These calculated values have been blurred a little, so none is exact

Within approximate HSE06, the Se_As-Si_Ga pair in zinc-blende GaAs [F-43m] is found to have a thermodynamic charge transition level (+2/0) from the valence band of 1.39 eV. Within approximate HSE06, the C_N substitutional defect and As occupying one N site side by side in wurtzite GaN is found to have a 0/-1 thermodynamic level (from VBM) of 1.4 eV. Within approximate HSE06, interstitial Zn diffusion in LaAlO3 [R-3c] (rhombohedral, charge +2) is found to have a migration barrier (in all three dimensions) of 0.97 eV. Within approximate HSE06, Y in place of one Hf atom beside Si on the Hf site in polar orthorhombic HfO2 [Pca21] is found to have a binding energy evaluated at mid-gap of 0.58 eV.